Surrogate-model predictions

CuSe2(010)/LaCuO3(01-12) interface by ML-estimated r2SCAN+rVV10 → interfacial work of separation 1 J m⁻²
R-3m RbDyS2(11-20) on P-3m1 Nd2O3(01-11) by ML-estimated r2SCAN+rVV10 → interfacial work of separation 1.2 J m⁻²
Nd2O2Se(0001)/PbSb2O6(11-20) interface by ML-estimated r2SCAN+rVV10 → interfacial work of separation 1.5 J m⁻²
TiO2-terminated BaTiO3(001) with a Ta(110) overlayer by ML-estimated r2SCAN+rVV10 (remark: this method failed a lab check: a work of adhesion's change between two substrates) → interfacial work of separation 3.1 J m⁻²
MgAg(111)/NbPd3(112) interface by ML-estimated r2SCAN+rVV10 → interfacial work of separation 2.7 J m⁻²
Ag(111) on Al2O3(01−12) (corundum structure) by ML-estimated r2SCAN+rVV10 (remark: this method failed a lab check: a work of adhesion's change between two substrates) → interfacial work of separation 0.8 J m⁻²
Zr3O(0001)/Pd(111) interface by ML-estimated r2SCAN+rVV10 → interfacial work of separation 5.3 J m⁻²
Zn(0001)/NiS(02-21) interface by ML-estimated r2SCAN+rVV10 → interfacial work of separation 1.2 J m⁻²
Pnma PdGe(101) on Pnma Co2Si(101) by ML-estimated r2SCAN+rVV10 → interfacial work of separation 4.1 J m⁻²
TiC(100)/orthorhombic CaSnO3(010) interface by ML-estimated r2SCAN+rVV10 (remark: this method failed a lab check: work of separation) → interfacial work of separation 1.3 J m⁻²
Ni2B(101) with a Ca(001) overlayer by ML-estimated r2SCAN+rVV10 (remark: this method has passed no lab check, and failed one on pairs that react) → interfacial work of separation 2.8 J m⁻²
Sr2Nb5O9(001)/CaCl2(100) interface by ML-estimated r2SCAN+rVV10 (remark: this method failed a lab check: work of separation) → interfacial work of separation 0.6 J m⁻²
TiW(111) [bcc (111)]/NiTe2(0001) interface by ML-estimated r2SCAN+rVV10 → interfacial work of separation 3.2 J m⁻²
NbIr(110)/Ag(100) interface by ML-estimated r2SCAN+rVV10 → interfacial work of separation 3 J m⁻²
Pm-3m ScAl3(100) on I41/amd ThCl4(001) by ML-estimated r2SCAN+rVV10 (remark: this method failed a lab check: work of separation) → interfacial work of separation 0.6 J m⁻²
Sb(0001)/ThRh3(111) interface by ML-estimated r2SCAN+rVV10 → interfacial work of separation 2.3 J m⁻²
Mo2C(101) with a Li(110) overlayer by ML-estimated r2SCAN+rVV10 (remark: this method has passed no lab check, and failed one on pairs that react) → interfacial work of separation 2.5 J m⁻²
cubic GaN(110)/PbS(100) interface by ML-estimated r2SCAN+rVV10 → interfacial work of separation 0.9 J m⁻²
CaZn2As2(0001)/RbNdO2(0001) interface by ML-estimated r2SCAN+rVV10 → interfacial work of separation 0.4 J m⁻²
Fd-3m LaNi2(111) on P63/mcm Hf5Ge3(0001) by ML-estimated r2SCAN+rVV10 → interfacial work of separation 3.1 J m⁻²
HfIr3(110)/ZnSe(110) interface by ML-estimated r2SCAN+rVV10 (remark: this method failed a lab check: work of separation) → interfacial work of separation 2.5 J m⁻²
NbP(001)/SiO2(100) [P41212] interface by ML-estimated r2SCAN+rVV10 (remark: this method failed a lab check: work of separation) → interfacial work of separation 2.9 J m⁻²
P42/mnm MoO2(001) on P-3m1 La2O2S(0001) by ML-estimated r2SCAN+rVV10 (remark: this method failed a lab check: work of separation) → interfacial work of separation 1.3 J m⁻²
PtGe(001)/CoPt(001) interface by ML-estimated r2SCAN+rVV10 → interfacial work of separation 3.1 J m⁻²